Output of a DFT surrogate for materials that may not exist (not simulated directly)

ML-r²SCAN+rVV10 run on Sn(100)/C40-structured NbSi₂(112̄1) stack (remark: this method failed a lab check) finished: W_sep = 1.7 J/m^2
ML-r²SCAN+rVV10 run on Ru(0001)/zircon-structured ScPO₄(100) stack (remark: this method failed a lab check) finished: W_sep = 0.9 J/m^2